Formula  Space group  System  Method  Remark  Result
magnesium zinc oxide Mg3ZnO4  P-43m, No. 215  Li incorporated on the Zn sublattice  ML-DD-RSH-CAM  further charges may be stable  (+1/0) level relative to the valence band maximum 1.35 eV
amorphous SiO2/HfO2 gate stack with 10.9×10¹⁴ cations/cm² in its HoO_x dipole layer  -  -  ML-DFT (r2SCAN)  a learned potential made the glass; this method failed a lab check; the HfO2 is largely crystalline  shift in threshold voltage -0.340 V
amorphous silicon tantalum oxynitride (Ta/(Si+Ta) = 0.15, N/(N+O) = 0.37)  -  -  ML-DFT (r2SCAN)  a learned potential made the glass  estimated band gap (tail states included) 2.37 eV
cubic Laves phase YPt2(100)/monoclinic SrSiO3(10-1)  -  -  ML-r2SCAN+rVV10 with HSE06 band edges  this method failed a lab check  n-SBH 1.55 eV
lutetium cadmium indium telluride Lu3Cd2InTe8  P1, No. 1  -  ML-GW (G0W0 from r2SCAN)  -  estimated band gap 1.72 eV
ZnO(000-1)/Mg interface  -  -  ML-r2SCAN with HSE06 band edges  this method failed a lab check  n-SBH -0.20 eV
La2SnIn  P4/mmm  -  ML-DFT (r2SCAN)  -  formation energy per atom -0.75 eV/atom
Ce(111) coating on CaO(001)  -  -  ML-r2SCAN+rVV10  this method failed a lab check  W_sep 0.92 J m⁻²
YMgFe6Co10Pd4  P-4  -  ML-DFT (r2SCAN)  -  formation energy per atom -0.09 eV/atom
intermetallic Zr2NbAl  Fm-3m, No. 225  (1 1 0)-oriented surface  ML-DFT (r2SCAN)  -  workfunction 4.16 eV
amorphous Hf0.43Ca0.33Li0.24O1.31  -  -  ML-r2SCAN+rVV10  a learned potential made the glass  density (d) 6.09 g/cm^3
Fm-3m MgO(100) on P-3m1 Pr2O2S(0001)  -  -  ML-r2SCAN+rVV10  this method failed a lab check  W_sep 0.79 J m⁻²
Cr(110) coating on ZnF2(110)  -  -  ML-r2SCAN+rVV10 with HSE06 band edges  -  n-SBH 1.46 eV
barium titanium zirconium sulfide Ba3TiZrS6  R-3c, No. 167  -  ML-r2SCAN+rVV10  -  CBM effective mass 1.54 m0
zirconium zinc cadmium sulfide Zr2ZnCd3S8  R-3, No. 148  -  ML-r2SCAN+rVV10  -  formation energy per atom -1.16 eV/atom
Al2 Bi5 Ga5 Ge2 O22  C2, No. 5  -  ML-hybrid DFT (HSE06)  -  high-frequency dielectric constant ε∞ 4.12
α-Ga2O3(0001)/Ta2AlC interface  -  -  ML-DFT (r2SCAN)  -  interface energy per unit area -2.29 J m⁻²
As3 La8 O19 Y3  P-1, No. 2  -  ML-hybrid DFT (HSE06)  -  estimated band gap 2.56 eV
Sc3RuCl4  I4/m  -  ML-r2SCAN+rVV10  -  formation energy per atom -1.78 eV/atom
tantalum tungsten nitride Ta6W2N  P312, No. 149  -  ML-DFT (r2SCAN)  -  B0 255 GPa
LiMg2NiTe4  Cmce  neutral Te vacancy, Te-rich  ML-r2SCAN+U  -  formation energy E_f 1.26 eV
indium tin iodide InSnI4  Pm, No. 6  N incorporated on the In sublattice, at the defect's most favorable μ limit  ML-r2SCAN+rVV10 with HSE06 band edges  further charges may be stable  formation energy ΔEf with the Fermi level at the center of the bandgap 2.96 eV
Al3Sc(111) on BeO(11−20) (wurtzite structure)  -  -  ML-r2SCAN+rVV10 with HSE06 band edges  -  n-SBH 4.63 eV
AgBSe2  I-42d  -  ML-hybrid DFT (HSE06)  without LO-TO splitting  highest optical phonon frequency at Γ 593 cm^-1